Surrogate-model predictions

compound & symmetry & system & functional & result \\
\hline
zinc-blende CdTe & - & nearest-neighbour pair of one Br atom in place of a host Te atom and the Ag-on-Cd substitution & ML-HSE06 & binding energy with pair and constituents neutral 1.9 eV \\
m-ZrO2 & - & Cd on Zr's site next to Mg on Zr's site & ML-HSE06 & complex binding energy with E_F at mid-gap -0.57 eV \\
baddeleyite-type HfO2 & - & Be on Hf's site next to Mg on Hf's site & ML-estimated HSE06 & binding energy for Be_Hf(+1) + Mg_Hf(0) → Be_Hf–Mg_Hf(+1) 1.31 eV \\
α-quartz SiO2 & - & Si interstitial as a nearest neighbour of an interstitial Li atom & ML-estimated HSE06 & binding energy for Li_i(+1) + Si_i(0) → Li_i–Si_i(+1) 0.71 eV \\
α-Al2O3 & - & Ba_Al substitutional defect in the first coordination shell of substitutional Se on the O site & ML-predicted HSE06 & fixed-charge binding energy (q = 0) 1.39 eV \\
silicon & - & complex of aluminum on the silicon site and interstitial beryllium & ML-predicted HSE06 & binding energy evaluated at the valence band's top 1.27 eV \\
β-Si3N4 & - & Hf_Si-Y_Si pair & ML-predicted HSE06 & energy lowering upon pairing, Hf_Si(-1) + Y_Si(-1) → Hf_Si–Y_Si(-2) -0.24 eV \\
zinc-blende GaP & - & F_i defect immediately neighbouring the Sr_Ga substitutional defect & surrogate HSE06 & binding energy (positive if they attract) (Sr_Ga(0) + F_i(+1) → Sr_Ga–F_i(+1)) 0.79 eV \\
2H-WSe2 & - & one Mg atom in place of a host W atom directly beside the H_i defect & estimated HSE06 & binding energy of the -2 complex 1.55 eV \\
cubic BN & - & nearest-neighbor pair of an extra, interstitial O atom and Be in place of one B atom & ML-predicted HSE06 & binding energy for E_F pinned at mid-gap 0.42 eV \\
zinc-blende InP & F-43m & S at a site normally held by P immediately neighbouring the K-on-In substitution & estimated HSE06 & association energy for K_In(0) + S_P(+1) → K_In–S_P(+1) 0.59 eV \\
zinc-blende ZnSe & F-43m & interstitial N next to interstitial O & ML-predicted HSE06 & binding energy with the Fermi level at the valence band's top 0.8 eV \\